ML estimates for materials that may not exist

Within ML-HSE06+D3, TlIn7Ta8S32 [P2] is found to have a predicted band gap of 1.5 eV.

Within ML-r²SCAN, B₁₆Hg₂Ti₉ [P-3m1, #164] is found to have an incompressibility of 205 GPa.